Estimated by a model fitted to DFT

surrogate r²SCAN+rVV10 predicts that Al(001) on N-ended TaN(11−21) (ε-TaN structure) (remark: this method has passed no lab check, and failed one on pairs that react) has a work of separation of 2.47 J/m².
surrogate r²SCAN+rVV10 gives Co(0001) bonded to NbN(001) (remark: this method has passed no lab check, and failed one on pairs that react) a work of separation of 3.07 J/m².
surrogate r²SCAN+rVV10 gives Pmc21 AlGaN2(110) [wurtzite (10-10)] on C2/c CaAl4O7(11-1) a work of separation of 2.85 J/m².
surrogate r²SCAN+rVV10 predicts that P63/mmc Cd(10-10) on P6/mmm AlB2(10-11) has a work of separation of 1.31 J/m².
surrogate r²SCAN+rVV10 predicts that Lu(10-11)/Co₂B(101) has a work of separation of 4.4 J/m².
surrogate r²SCAN+rVV10 gives cubic GeTe(100)/SiC(100) [F-43m] a work of separation of 3.98 J/m².
surrogate r²SCAN+rVV10 gives NiAl(110) bonded to Sn-terminated SrSnO₃(010) (remark: this method failed a lab check: a work of adhesion's change between two substrates) a work of separation of 2.03 J/m².
surrogate r²SCAN+rVV10 predicts that NbP(001)/AlTi₄N₃(0001) has a work of separation of 4.56 J/m².
surrogate r²SCAN+rVV10 predicts that PrCd(110)/Fe₃Al₂Si₄(021) has a work of separation of 2.63 J/m².
surrogate r²SCAN+rVV10 gives Pm-3m TiTc(110) on P42/mnm RuO2(110) a work of separation of 4.49 J/m².
surrogate r²SCAN+rVV10 gives RuSb₂(010)/AlTaO₄(010) a work of separation of 0.4 J/m².
surrogate r²SCAN+rVV10 predicts that Mo₂B(101)/Sc₃InN(100) has a work of separation of 3.53 J/m².
surrogate r²SCAN+rVV10 predicts that F-43m AlAs(100) on I4/mmm Ba3In2O6(001) has a work of separation of 1.48 J/m².
surrogate r²SCAN+rVV10 predicts that Pb(111) bonded to MoC(10−11) (remark: this method has passed no lab check, and failed one on pairs that react) has a work of separation of 1.84 J/m².
surrogate r²SCAN+rVV10 predicts that Fm-3m Cu(111) on Pnnm RuSb2(101) (remark: this method failed a lab check: work of separation) has a work of separation of 2.28 J/m².
surrogate r²SCAN+rVV10 predicts that Fd-3m CoCr2O4(100) on Pnma CuSbS2(001) has a work of separation of 1.14 J/m².
surrogate r²SCAN+rVV10 predicts that TiO(201)/GaSb(110) (remark: this method failed a lab check: work of separation) has a work of separation of 1.43 J/m².
surrogate r²SCAN+rVV10 predicts that HoMg(100)/LaCu₂(10-11) has a work of separation of 2.16 J/m².
surrogate r²SCAN+rVV10 gives Pm-3m TbMg(111) on C2/c ZnSiO3(100) (remark: this method failed a lab check: work of separation) a work of separation of 2.99 J/m².
surrogate r²SCAN+rVV10 predicts that IrO₂(110)/NbIr(101) has a work of separation of 3.81 J/m².
surrogate r²SCAN+rVV10 gives Tc(10-10)/NdTe(100) a work of separation of 2.48 J/m².
surrogate r²SCAN+rVV10 predicts that BaHCl(101)/GaP(110) has a work of separation of 0.52 J/m².
surrogate r²SCAN+rVV10 predicts that ScPt(110)/AlTaO₄(010) (remark: this method failed a lab check: work of separation) has a work of separation of 2.08 J/m².
surrogate r²SCAN+rVV10 gives hexagonal Co(10-10)/K₂O(111) (remark: this method failed a lab check: work of separation) a work of separation of 0.7 J/m².